# A fitted model's guesses for possibly hypothetical materials (not first-principles results)

Formula, Symmetry, System, Functional, Ionization potential [eV]
monoclinic Ni₂Ti₃O₈, "C2/m, monoclinic", "(110) face, from the bulk band edges", ML-r²SCAN, 6.88
orthorhombic BaSi₆ON₈, "Imm2, orthorhombic", "(100) face, from the bulk band edges", ML-HSE06, 7.08
Cu2ZnSnSe2S2, C2, "(100) surface, from the bulk band edges", ML-r2SCAN+rVV10, 4.88
orthorhombic K₂PO₂N, "Cmcm, orthorhombic", "(001) face, from the bulk band edges", ML-r²SCAN, 4.00
rhombohedral HfZr₃S₈, "R3̄m, rhombohedral", "(0001) face, from the bulk band edges", ML-r2SCAN+rVV10, 6.63
monoclinic Li₂GeSe₃, "C2/c, monoclinic", "(133̄) face, from the bulk band edges", ML-HSE06, 5.89
tetragonal Sr₃Tl₃BO₉, "P4̄m2, tetragonal", "(001) face, from the bulk band edges", ML-HSE06, 5.94
monoclinic MgGa₄O₇, "C2/c, monoclinic", "(001) face, from the bulk band edges", ML-r²SCAN, 7.99
rhombohedral NaAl(CO₃)₂, "R3̄, rhombohedral", "(0001) face, from the bulk band edges", ML-r²SCAN, 5.45
triclinic Y₁₁RhF₃₆, "P1, triclinic", "(100) face, from the bulk band edges", ML-r²SCAN, 7.01
orthorhombic BaLaGaO₄, "P2₁2₁2₁, orthorhombic", "(001) face, from the bulk band edges", ML-HSE06, 5.26
CaBiO3, P21/c, "(010) surface, from the bulk band edges", ML-HSE06, 5.39
monoclinic SrAsS₃, "P2₁/m, monoclinic", "(100) face, from the bulk band edges", ML-r2SCAN+rVV10, 5.42
hexagonal Rb₆MgSe₄, "P6₃mc, hexagonal", "(112̄0) face, from the bulk band edges", ML-HSE06, 3.23
Cr2Ag3CPO3Cl2, P-1, "(001) surface, from the bulk band edges", ML-r2SCAN+rVV10, 5.61
triclinic PdV₂Te₂O₁₀, "P1̄, triclinic", "(021̄) face, from the bulk band edges", ML-r2SCAN+U, 6.36
monoclinic Ba₇In₆PtWO₂₁, "P2₁, monoclinic", "(100) face, from the bulk band edges", ML-HSE06, 6.03
BaSi2-type SrGe₂, -, "(001) face, from the bulk band edges", ML-HSE06, 3.31
trigonal LaScSeO₆, "P3̄1c, trigonal", "(101̄2) face, from the bulk band edges", ML-HSE06, 8.05
trigonal Sr₃As₂S₈, "P3̄m1, trigonal", "(0001) face, from the bulk band edges", ML-HSE06, 4.95
monoclinic Mg₄CdCu₆Sn₃Se₃S₁₁, "C2/m, monoclinic", "(201̄) face, from the bulk band edges", ML-HSE06, 5.88
triclinic AlInGaF₉, "P1̄, triclinic", "(011̄) face, from the bulk band edges", ML-r²SCAN, 11.30
orthorhombic EuBr₂, "Pnma, orthorhombic", "(100) face, from the bulk band edges", ML-HSE06, 5.78
Ba5SrCu2As3P, P63/mcm, "(11-22) surface, from the bulk band edges", ML-HSE06, 2.63
monoclinic CaGe₂O₅, "C2/c, monoclinic", "(100) face, from the bulk band edges", ML-r²SCAN, 7.23
monoclinic Li₂HgP₄O₁₂, "P2₁/c, monoclinic", "(011) face, from the bulk band edges", ML-r²SCAN, 8.27
orthorhombic SrBaZnSb₂, "Cmc2₁, orthorhombic", "(100) face, from the bulk band edges", ML-r2SCAN+rVV10, 3.59
rhombohedral K₄SnSiS₆, "R3m, rhombohedral", "(011̄2) face, from the bulk band edges", ML-r2SCAN+rVV10, 4.38
triclinic AgCr₂F₇, "P1̄, triclinic", "(100) face, from the bulk band edges", ML-HSE06, 7.67
hedenbergite (CaFeSi₂O₆), -, "(001) face, from the bulk band edges", ML-r2SCAN+U, 4.86
trigonal MgCa₂P₂, "P3̄m1, trigonal", "(011̄1) face, from the bulk band edges", ML-r2SCAN+rVV10, 3.54
monoclinic NaLi₂As₃F₁₈, "P2/m, monoclinic", "(001) face, from the bulk band edges", ML-r²SCAN, 10.51